Machine-learning estimates, not calculations

compound & functional & remark & separation work [J m⁻²] \\
\hline
Au (111)–4H-type SiC (10−10) interface & ML-predicted r²SCAN+rVV10 & this method failed its lab check & 2.53 \\